compound  space group  case  method  remark  result
SiO2/IrCa interface  -  -  ML-r²SCAN  a learned potential made the glass; this method failed a lab check  effective work function 3.03 eV
Sr2FeN2  #12  -  ML-r²SCAN  without LO-TO splitting  highest zone-center phonon 633 cm-1
CrP2 on 3C-SiC(001)  -  -  ML-r²SCAN with HSE06 band edges  this method failed a lab check  electron barrier 0.32 eV
Tl2MgMnCl6  #14  -  ML-r²SCAN+U+rVV10  -  formation energy -1.63 eV/atom
crystalline Zr3TaN4 on amorphous ZrO2  -  -  ML-r²SCAN  a learned potential made the glass  unrelaxed work of separation 1.98 J/m²
Ta2B on an InP(100) substrate  -  -  ML-r²SCAN with HSE06 band edges  this method failed a lab check  electron barrier 0.37 eV
LiCa2Sc4AlZn2S12  #1  Ba substituting for Li  ML-r²SCAN+rVV10 with HSE06 band edges  further charges may be stable  transition level above valence band (0/-1) 2.88 eV
KErTe2(10-14)/SrF2(110) heterojunction  -  -  ML-r²SCAN+rVV10 with HSE06 band edges  4f levels left out  valence offset (film less substrate) 5.98 eV
amorphous Fe83Ta17  -  -  ML-r²SCAN  a learned potential made the glass  density 9.92 g/cm³
Zr2Zn5Pt5Au2 (0001)  #156  -  ML-RPBE  -  adsorption energy of H by RPBE 0.03 eV
YTi2Ge3O2  #62  -  ML-HSE  -  predicted band gap 0.00 eV
V2NiSe4 homobilayer  -  -  ML-r²SCAN+rVV10  this method failed a lab check  work of separation 0.375 J/m²